Surrogate-model predictions

formula & method & remark & result \\
\hline
Al3Sc(111) on AlPO4(10−12) (berlinite structure) & surrogate r²SCAN+rVV10 & this method failed a lab check: a work of adhesion's change between two substrates & reversible work per unit area to separate the interface into two free surfaces 0.79 J/m^2 \\
cubic Al(111)/rhombohedral MgCN$_2$(11$\bar{2}$0) junction & surrogate r²SCAN+rVV10 & this method failed a lab check: work of separation & work per unit area to separate the interface into two free surfaces 0.58 J/m^2 \\
Pm-3m ScRh3(111) on P42/mnm SnO2(101) & surrogate r²SCAN+rVV10 & this method failed a lab check: work of separation & work per unit area to separate the interface into two free surfaces 2.78 J/m^2 \\
tetragonal ZnAl$_2$Se$_4$(100)/tetragonal SnO(001) junction & surrogate r²SCAN+rVV10 & - & work per unit area to separate the interface into two free surfaces 0.23 J/m^2 \\
Cmc21 MoP2(021) on Fm-3m NbN(100) & surrogate r²SCAN+rVV10 & - & work per unit area to separate the interface into two free surfaces 1.88 J/m^2 \\
hexagonal TiB$_2$(10$\bar{1}$2)/tetragonal TiAl(110) junction & surrogate r²SCAN+rVV10 & - & work per unit area to separate the interface into two free surfaces 3.85 J/m^2 \\
cubic TbZn(110)/monoclinic Pt$_6$Si$_5$(001) junction & surrogate r²SCAN+rVV10 & - & work per unit area to separate the interface into two free surfaces 3.26 J/m^2 \\
Ca(001)–δ-MoN-structured MoN(10$\bar{1}$0) interface & surrogate r²SCAN+rVV10 & this method has passed no lab check, and failed one on pairs that react & reversible work per unit area to separate the interface into two free surfaces 2.24 J/m^2 \\
cubic Pd$_{13}$Te$_3$(100)/cubic ThNiSn(100) junction & surrogate r²SCAN+rVV10 & this method failed a lab check: work of separation & work per unit area to separate the interface into two free surfaces 2.99 J/m^2 \\
Pm-3n V3Sb(100) on P6/mmm CoSn(20-21) & surrogate r²SCAN+rVV10 & - & work per unit area to separate the interface into two free surfaces 3.13 J/m^2 \\
hexagonal Tb(10$\bar{1}$1)/cubic MgCu$_2$(100) junction & surrogate r²SCAN+rVV10 & - & work per unit area to separate the interface into two free surfaces 2.78 J/m^2 \\
cubic Ti$_3$AlN(100)/tetragonal Hf$_5$Te$_4$(110) junction & surrogate r²SCAN+rVV10 & - & work per unit area to separate the interface into two free surfaces 1.57 J/m^2 \\
cubic Ta$_3$Al$_2$C(100)/tetragonal Ca$_4$P$_2$O(001) junction & surrogate r²SCAN+rVV10 & this method failed a lab check: work of separation & work per unit area to separate the interface into two free surfaces 1.68 J/m^2 \\
hexagonal Ti$_2$AlN(10$\bar{1}$0)/cubic TiW(100) [bcc (100)] junction & surrogate r²SCAN+rVV10 & - & work per unit area to separate the interface into two free surfaces 2.35 J/m^2 \\
Mg(0001) on AlPO4(10−12) (berlinite structure) & surrogate r²SCAN+rVV10 & this method failed a lab check: a work of adhesion's change between two substrates & reversible work per unit area to separate the interface into two free surfaces 0.69 J/m^2 \\
monoclinic HfO$_2$(10$\bar{1}$)/trigonal SrMg$_2$Sb$_2$(0001) junction & surrogate r²SCAN+rVV10 & - & work per unit area to separate the interface into two free surfaces 1 J/m^2 \\